Estimated by a model fitted to DFT

compound; theory; remark; ideal work of separation [J/m^2]
Pt-ended PtCoO2(0001)–Sn(100) interface; ML-predicted r2SCAN+rVV10; this method has passed no lab check, and failed one on pairs that react; 4.09
film of MAX-phase Zr2InN(0001) on tetragonal MnPd(001); ML-predicted r2SCAN+rVV10; -; 3.57
Im-3m Li(100) on P4/nmm TaMoN(001); ML-predicted r2SCAN+rVV10; -; 1.5
Cmcm TiSi2(010) on Pna21 MgGeN2(010); ML-predicted r2SCAN+rVV10; this method failed a lab check: work of separation; 2.11
film of orthorhombic K2Se3(110) on rhombohedral GeSb2Te4(0001); ML-predicted r2SCAN+rVV10; -; 0.25
film of cubic LaS(100) on trirutile-type MgTa2O6(100); ML-predicted r2SCAN+rVV10; this method failed a lab check: work of separation; 1.09
film of orthorhombic Mo2C(010) on orthorhombic WTe2(001); ML-predicted r2SCAN+rVV10; -; 1.42
film of cubic Pd3Sn(111) on tetragonal BaS3(001); ML-predicted r2SCAN+rVV10; this method failed a lab check: work of separation; 1.2
film of cubic SrS(100) on hexagonal KSnAs(10-10); ML-predicted r2SCAN+rVV10; -; 0.51
film of tetragonal Nb5Se4(100) on B2 TbZn(110); ML-predicted r2SCAN+rVV10; -; 1.55
film of 1T-PtTe2(0001) on tetragonal NbAs(103); ML-predicted r2SCAN+rVV10; -; 0.71
Bi2O3(010)–NiAl(110) interface; ML-predicted r2SCAN+rVV10; this method failed a lab check: a work of adhesion's change between two substrates; 0.87
Im-3m Li(100) on Fm-3m Rh(100); ML-predicted r2SCAN+rVV10; -; 3.28
film of orthorhombic Pd3S(001) on hexagonal Re(10-11); ML-predicted r2SCAN+rVV10; -; 3.98
R-3m GeSb2Te4(0001) on R-3 MgPSe3(0001); ML-predicted r2SCAN+rVV10; -; 0.22
film of cubic FeCo(110) on cubic perovskite KTaO3(110); ML-predicted r2SCAN+rVV10; this method failed a lab check: work of separation; 1.41